These calculated values have been blurred a little, so none is exact.

The approximate HSE06+SOC functional places the valence band step from the second layer to the first layer for the GaSb/InAs interface, (110) orientation, at the in-plane lattice constant of InAs at 0.51 eV.
Q: What is the approximate dielectric-dependent hybrid+SOC valence band step from the second layer to the first layer for the BaTiO3/KTaO3 interface, (001) orientation, at the in-plane lattice constant of Sr0.5Pb0.5Zr0.25Sn0.75O3? A: about 0.2 eV.
For Ge/Si0.5Ge0.5 on Ge(110), approximate HSE06+SOC gives the valence band step from the second layer to the first layer as 0.27 eV.
With exchange and correlation described by approximate HSE06+SOC, the valence band step from the second layer to the first layer for the AlGaN (Al content 50%)/In0.25Al0.375Ga0.375N interface, (0001) orientation, at the in-plane lattice constant of GaN (remark: this method failed a lab check: barrier for holes) is -0.4 eV.
In this work, the valence band step from the second layer to the first layer for the GaAs/In0.1875Al0.375Ga0.4375As interface, (001) orientation, at the in-plane lattice constant of GaAs at the approximate HSE06+SOC level is about 0.18 eV.
For the Ba0.5Ca0.5TiO3/KTaO3 interface, (001) orientation, at the in-plane lattice constant of SrTiO3, the valence band step from the second layer to the first layer expected from approximate dielectric-dependent hybrid+SOC is 0.6 eV.
The table lists the approximate HSE06+SOC valence band step from the second layer to the first layer for the InGaAs (In content 87.5%)/InP interface, (110) orientation, at the in-plane lattice constant of InP as 0.75 eV.
Evaluating the valence band step from the second layer to the first layer for the ZnSe/MgSSe (Se content 6.25%) interface, (110) orientation, at the in-plane lattice constant of Hg0.0625Mg0.9375S with approximate HSE06+SOC gives 1.46 eV.
For the InGaP (In content 50%)/AlAsP (P content 25%) interface, (001) orientation, at the in-plane lattice constant of GaAs, the approximate HSE06+SOC valence band step from the second layer to the first layer is 0.1 eV.
The predicted valence band step from the second layer to the first layer for the LaAl0.5In0.5O3/SrSn0.25Ti0.75O3 interface, (001) orientation, at the in-plane lattice constant of LaAl0.5In0.5O3, using approximate dielectric-dependent hybrid+SOC, is about -0.2 eV.
